At the ML-r2SCAN+rVV10 level, a Cu (111) coating on Al-terminated aluminium diboride-structured AlB2 (0001) (remark: this method failed a lab check) shows an interface separation energy of 3.09 J/m2.

According to ML-r2SCAN+rVV10, Au(001) on BaSO4(001) (baryte structure) (remark: this method failed a lab check) has an interface separation energy of 0.44 J/m2.

According to ML-r2SCAN+rVV10, an Au (001) coating on Mn5Si3-structured Ti5Si3 (10−10) (remark: this method failed a lab check) has an interface separation energy of 3.34 J/m2.

At the ML-r2SCAN+rVV10 level, an Al (111) coating on C40-structured TaSi2 (11−21) (remark: this method failed a lab check) shows an interface separation energy of 2.61 J/m2.

According to ML-r2SCAN+rVV10, a Pt3Sn (111) coating on TaN (001) (rock salt type) (remark: this method failed a lab check) has an interface separation energy of 3.08 J/m2.

At the ML-r2SCAN+rVV10 level, a Ta (110) coating on rock salt-structured MgO (110) (remark: this method failed a lab check) shows an interface separation energy of 2.43 J/m2.

According to ML-r2SCAN+rVV10, an Al (001) coating on Fe2P-structured Pd2Si (11−21) (remark: this method failed a lab check) has an interface separation energy of 2.68 J/m2.

At the ML-r2SCAN+rVV10 level, Zr(0001) on Mo2B(101) (CuAl2 structure) (remark: this method failed a lab check) shows an interface separation energy of 4.70 J/m2.